Surrogate-model predictions

[ML-predicted DFT-HSE06] monoclinic HfO₂, Fe interstitial adjacent to N substituting for O (Feᵢ–N_O): binding energy of the complex for Fermi energy at mid-gap (isolated defects minus complex) = 0.87 eV
[surrogate DFT-HSE06] Si, Mn interstitial adjacent to a Cr interstitial (Mnᵢ–Crᵢ): binding energy of the complex for Crᵢ• + Mnᵢ• → (Crᵢ–Mnᵢ)•• (isolated defects minus complex) = 0.35 eV
[estimated DFT-HSE06] wurtzite GaN (P63mc), interstitial Li next to interstitial Na: binding energy of the complex for Liᵢ• + Naᵢ• → (Liᵢ–Naᵢ)•• (isolated defects minus complex) = -0.29 eV
[ML-predicted DFT-HSE06] 4H-SiC (P63mc), Ba on Si's site next to a vacancy of C: binding energy of the complex for Ba_Si′′ + V_C× → (Ba_Si–V_C)′′ (isolated defects minus complex) = 4.11 eV
[ML-estimated DFT-HSE06] α-Al₂O₃ (R-3c, No. 167), Sr substituting for Al adjacent to Sn substituting for Al (Sr_Al–Sn_Al): binding energy of the complex for Sn_Al• + Sr_Al• → (Sn_Al–Sr_Al)•• (isolated defects minus complex) = 0.01 eV